Estimated by a model fitted to DFT

According to ML-HSE, a Nb substitutional on Ti neighboring interstitial Ni in anatase titanium dioxide has a complex binding energy (positive = bound) for Nb_Ti (q = +1) + Ni_i (q = 0) → (Nb_Ti-Ni_i) (q = +1) of 0.03 eV.

At the surrogate HSE level, S on O's site next to Sc on Si's site in α-quartz SiO2 (P3221) shows a complex binding energy (positive = bound) for neutral pair from neutral constituents of 2.2 eV.

At the ML-HSE level, Cr on C's site next to interstitial O in 4H-SiC (P63mc) (remark: shallow levels aren't counted) shows a charge-state transition level (+1/0) referenced to the VBM of 1.41 eV.

At the ML-predicted r²SCAN level, H migration by the vacancy mechanism in Nb (Im-3m) (bcc, on Nb's site, paired with a vacancy of Nb) shows a migration barrier of 0.73 eV.

At the estimated HSE level, F on a lattice site neighboring interstitial Li in diamond-cubic germanium shows a complex binding energy (positive = bound) for F_Ge (q = 0) + Li_i (q = +1) → (F_Ge-Li_i) (q = +1) of 0.82 eV.

At the surrogate HSE level, Br on O's site next to Mg on Hf's site in monoclinic HfO2 (P21/c) (remark: shallow levels aren't counted) shows a charge-state transition level (+1/-1) referenced to the VBM of 1.48 eV.

At the estimated HSE level, Ca on In's site next to Li on Ga's site in InGaZnO4 (P2/m) (an ordered alloy) shows a complex binding energy (positive = bound) for Ca_In (q = -1) + Li_Ga (q = -2) → (Ca_In-Li_Ga) (q = -3) of -0.72 eV.

According to estimated HSE, Na on Zn's site next to interstitial K in wurtzite ZnO (P63mc) has a complex binding energy (positive = bound) for neutral pair from neutral constituents of 3.22 eV.

According to estimated HSE, W on Zr's site next to interstitial H in monoclinic ZrO2 (P21/c) has a complex binding energy (positive = bound) for W_Zr (q = 0) + H_i (q = +1) → (W_Zr-H_i) (q = +1) of 0.22 eV.

According to ML-estimated HSE, a Li substitutional on Si neighboring a Zn substitutional on Si in beta-silicon nitride has a complex binding energy (positive = bound) for Li_Si (q = 0) + Zn_Si (q = 0) → (Li_Si-Zn_Si) (q = 0) of 1.29 eV.

According to ML-estimated HSE, a Ti substitutional on Ga neighboring a Zn substitutional on Ga in cubic gallium arsenide has a complex binding energy (positive = bound) for p-type limit, EF = Ev of 0.33 eV.

At the ML-HSE level, an O substitutional on N neighboring an Y substitutional on Ga in wurtzite gallium nitride (P63mc, #186) shows a complex binding energy (positive = bound) for O_N (q = +1) + Y_Ga (q = 0) → (O_N-Y_Ga) (q = +1) of 0.45 eV.

According to ML-predicted HSE, a B substitutional on Si neighboring a Be substitutional on Si in orthorhombic disilicon dinitride oxide (Cmc21, #36) has a complex binding energy (positive = bound) for B_Si (q = -1) + Be_Si (q = -2) → (B_Si-Be_Si) (q = -3) of -1.48 eV.

According to ML-predicted HSE, F on a lattice site neighboring Ga on a lattice site in diamond cubic silicon (Fd-3m, #227) has a complex binding energy (positive = bound) for F_Si (q = +2) + Ga_Si (q = -1) → (F_Si-Ga_Si) (q = +1) of 1.76 eV.

According to ML-estimated HSE, a Lu substitutional on Al neighboring interstitial Be in wurtzite aluminum nitride has a complex binding energy (positive = bound) for neutral pair from neutral constituents of 0.51 eV.

At the ML-predicted HSE level, a C substitutional on Ga neighboring the P vacancy in zinc blende gallium phosphide (F-43m, #216) (remark: shallow levels aren't counted) shows an acceptor ionization energy (0/-1) of 1.5 eV.

At the estimated HSE level, a Bi substitutional on Ge neighboring the Si vacancy in zinc blende Si0.5Ge0.5 (modeled as an ordered alloy) (remark: shallow levels aren't counted) shows an acceptor ionization energy (0/-1) of 0.49 eV.

According to surrogate HSE, a Ca substitutional on In neighboring a Te substitutional on O in bixbyite indium oxide (Ia-3, #206) has a complex binding energy (positive = bound) for EF = Ev + Eg/2 of 1.43 eV.

At the ML-predicted HSE level, a K substitutional on La neighboring a Sr substitutional on Al in rhombohedral perovskite lanthanum aluminate shows a complex binding energy (positive = bound) for K_La (q = 0) + Sr_Al (q = +1) → (K_La-Sr_Al) (q = +1) of 1.01 eV.

At the ML-predicted HSE level, a Li substitutional on W neighboring a Ta substitutional on W in 2H-tungsten disulfide shows a complex binding energy (positive = bound) for Li_W (q = -2) + Ta_W (q = -1) → (Li_W-Ta_W) (q = -3) of -0.76 eV.

According to surrogate HSE, a Ge substitutional on La neighboring a Se substitutional on O in hexagonal lanthanum oxide (P-3m1, #164) (remark: shallow levels aren't counted) has a charge-state transition level (+1/-1) referenced to the VBM of 3.51 eV.

At the ML-estimated HSE level, an As substitutional on O neighboring the Ga vacancy in beta-gallium oxide shows a complex binding energy (positive = bound) for As_O (q = +3) + V_Ga (q = -1) → (As_O-V_Ga) (q = +2) of 6.71 eV.

According to estimated HSE, S on a lattice site neighboring interstitial Be in cubic carbon (Fd-3m, #227) (remark: shallow levels aren't counted) has an acceptor ionization energy (0/-1) of 4.75 eV.

According to ML-estimated HSE, a Ga substitutional on Te neighboring interstitial N in cubic cadmium telluride has a complex binding energy (positive = bound) for neutral pair from neutral constituents of 1.12 eV.